Learned estimates of DFT results for real and hypothetical materials:

- Ir(001) in contact with W₂C(111): ML-r2SCAN+rVV10 (remark: this method failed a lab check) ideal work of separation 4.91 J m⁻²